Estimates for ideal, clean interfaces

{"formula": "Ta2B(001) on a ScNi2(111) substrate", "xc": "surrogate r2SCAN+rVV10", "work of interfacial separation [J/m²]": 4.77}
{"formula": "β-W(100) on a ScSi(010) substrate", "xc": "surrogate r2SCAN+rVV10", "work of interfacial separation [J/m²]": 3.37}
{"formula": "CsCl(100) on an InGaP2(001) [zincblende (100)] substrate", "xc": "surrogate r2SCAN+rVV10", "work of interfacial separation [J/m²]": 0.45}
{"formula": "NiAl(110) on MoN(0001) (δ-MoN structure)", "xc": "surrogate r2SCAN+rVV10", "remark": "this method has passed no lab check, and failed one on pairs that react", "work of separation (WoS) [J/m²]": 2.89}
{"formula": "HfRu(100) on a MgH2(100) substrate", "xc": "surrogate r2SCAN+rVV10", "remark": "this method failed a lab check: work of separation", "work of interfacial separation [J/m²]": 2.84}
{"formula": "Nb2GaC(0001) on a TaN(11-20) (P-62m) substrate", "xc": "surrogate r2SCAN+rVV10", "work of interfacial separation [J/m²]": 4.52}
{"formula": "Cmcm ZrSi2(001) on P-3m1 BaMg2Bi2(10-11)", "xc": "surrogate r2SCAN+rVV10", "remark": "this method failed a lab check: work of separation", "work of interfacial separation [J/m²]": 0.9}
{"formula": "ScRh3(111) on a PrHg(110) substrate", "xc": "surrogate r2SCAN+rVV10", "work of interfacial separation [J/m²]": 3.03}